# Estimates from a network trained on simulations for materials that may not exist (not calculations)

Calculations on PaP₂(100) in Pnma, No. 62 with ML-r2SCAN+rVV10 yield a surface energy σ of 1.49 J m⁻².
With ML-r2SCAN+rVV10, we obtain for Ce₄BiTe₃(111) in I4/mmm, No. 139 a surface energy σ of 0.87 J m⁻².